Formula & Symmetry & Functional & Elastic modulus c44 [GPa] \\
\hline
ScTi6V3FeIr3 & P4/nmm & ML-r2SCAN & 76.4 \\
RaTa2O6 & P4/mmm & ML-r2SCAN & 69.5 \\
NbGa4Cu3Se8S2 & Cmm2 & ML-r2SCAN+rVV10 and r2SCAN & 26.2 \\
Sr2Mg7Zn3Cu3Ag & P-4m2 & ML-r2SCAN & 23.0 \\